Predictions of a model fitted to DFT for possibly hypothetical materials:

Task: estimate the ML-r2SCAN+U result for SrV3O7 (P-1) (at 300 K).
Answer: heat-capacity-weighted anharmonic phonon linewidth as a percentage of frequency 2.97